Estimated by a model fitted to DFT

formula & functional & remark & interfacial work of separation [J/m2] \\
\hline
Ti$_{2}$AlN(0001) (P6$_{3}$/mmc) on Tl(10-10) (P6$_{3}$/mmc) & ML-predicted r²SCAN+rVV10 & - & 2.39 \\
VIr$_{3}$(100) (Pm-3m) on NiSb(10-10) (P6$_{3}$/mmc) & ML-predicted r²SCAN+rVV10 & - & 3.2 \\
F-43m BeSe(110) on Pnma CaH2(100) & ML-predicted r²SCAN+rVV10 & - & 1.03 \\
Ca$_{3}$VN$_{3}$(001) (Cmcm) on RuP$_{2}$(010) (Pnnm) & ML-predicted r²SCAN+rVV10 & - & 1.85 \\
Ir(100) (Fm-3m) on AlGaAs$_{2}$(100) (P-4m2) [zincblende (110)] & ML-predicted r²SCAN+rVV10 & this method failed a lab check: work of separation & 3.69 \\
Pn-3m Cu2O(111) on P-3m1 Hf2N2S(0001) & ML-predicted r²SCAN+rVV10 & - & 1.68 \\
Ca$_{3}$Ti$_{2}$O$_{7}$(100) (Cmc2$_{1}$) on ZnO(11-20) (P6$_{3}$mc) & ML-predicted r²SCAN+rVV10 & - & 2.15 \\
Ca$_{2}$ZnN$_{2}$(001) (I4/mmm) on BaS$_{3}$(001) (P-42$_{1}$m) & ML-predicted r²SCAN+rVV10 & - & 0.5 \\
P63/mmc Zr(10-10) on Fm-3m HoS(100) & ML-predicted r²SCAN+rVV10 & - & 1.96 \\
SrCO$_{3}$(001) (Pnma) on ZnTiO$_{3}$(0001) (R-3) & ML-predicted r²SCAN+rVV10 & - & 0.93 \\
TiO(20-1) (C2/m) on MoSi$_{2}$(110) (I4/mmm) & ML-predicted r²SCAN+rVV10 & - & 2.74 \\
Nb$_{3}$Te(111) (Pm-3n) on MgPSe$_{3}$(0001) (R-3) & ML-predicted r²SCAN+rVV10 & this method failed a lab check: work of separation & 2.14 \\